According to ML-DFT-HSE06, Al incorporated on the Mg sublattice in Li2MgI4 in Cmmm, no. 65 (remark: further charges may be stable) has a trap level E_t − E_v (1+/0) of 3.16 eV.

At the ML-r2SCAN+rVV10 level, K2SiSe3 in Cc, no. 9 (remark: without LO-TO splitting) shows an ω_max(Γ) of 477 cm^-1.

According to ML-r2SCAN+rVV10 with HSE06 band edges, the Ru(0001)–1L-Sb2Te3 interface (remark: this method failed a lab check) has an electron barrier height of -0.26 eV.

At the ML-DFT-r2SCAN level, glassy Si0.37Ta0.32Al0.31OxNy (N/(N+O) = 0.35) (remark: a learned potential made the glass) shows a formation energy per atom (ΔE_f) of -2.24 eV per atom.

At the ML-r2SCANh level, Ag3Be2AuSi2Se8 in P-4, no. 81 shows an enthalpy of formation of -0.48 eV per atom.

At the ML-DFT-r2SCAN level, the (001) CdZn7O8 surface in Cm, no. 8 shows a γ_surf of 1.05 J/m².

At the ML-DFT-r2SCAN level, the (101) Na4Pt2S surface in I4/mmm, no. 139 shows a γ_surf of 0.41 J/m².

At the ML-r2SCAN+rVV10 level, the (311) pyrochlore Er2Sn2O7 surface (remark: 4f levels left out) shows an E_vac − E_VBM of 5.37 eV.

At the ML-DFT-PBEsol level, HfCu2Rh3 in P6/mmm, no. 191 shows an incompressibility of 214 GPa.

According to ML-DFT-r2SCAN, Sr3HfGe2O9 in P-3m1, no. 164 has a CBM effective mass of 0.33 m0.

According to ML-DFT-r2SCAN, Mg2Ta3Hf2 in R-3m has a Drude plasma frequency of 3.66 eV.

According to ML-DFT-r2SCAN, Sc4ReCu2Zn in P63mc, no. 186 has a Drude plasma frequency of 2.91 eV.

At the ML-r2SCAN+rVV10 level, 2L-VCl2Te2 (remark: this method failed a lab check) shows an energy per unit area required to separate the layers of 0.262 J/m².

According to ML-r2SCAN+rVV10, the neutral Cd vacancy in Cd4Se3S in P3221, no. 154 (Cd-rich) has a formation enthalpy of 3.03 eV.

At the ML-r2SCAN+rVV10 level, Pm-3m FeNi3(100) on I-4 ZnGa2S4(100) (remark: this method failed a lab check) shows a work per unit area to separate the interface into two free surfaces of 2.02 J/m².

At the ML-PBE0 level, Ba4CdZnSi8B4O28 in Cm, no. 8 shows an enthalpy of formation of -2.83 eV per atom.